Surrogate-model predictions

crystal  case  method  remark  result
cubic gallium(III) phosphide  Ga vacancy paired with an O interstitial defect  ML-HSE06  -  E_bind for EF at midgap (positive = bound) 0.83 eV
alpha-aluminium oxide  Si atom occupying an O lattice site paired with an Y atom occupying an Al lattice site  surrogate HSE06  shallow levels aren't counted  ε(0/-) − Ev 4.4 eV